Estimates from a network trained on simulations for known or invented materials (not calculations)

Calculations on Y6SeO12 (R-3) (300 K) with ML-r²SCAN yield a heat-carrier mean free path (median) of 49 nm.
Calculations on SrAl2TiO3N2 (P212121) (300 K) with ML-r²SCAN yield a heat-carrier mean free path (median) of 14.6 nm.
Calculations on CaV2PtCl12 (P-1) (300 K) with ML-r2SCAN+U yield a heat-carrier mean free path (median) of 12.7 nm.
Calculations on Ca4ZnO5 (C2/m) (300 K) with ML-r²SCAN yield a heat-carrier mean free path (median) of 7.3 nm.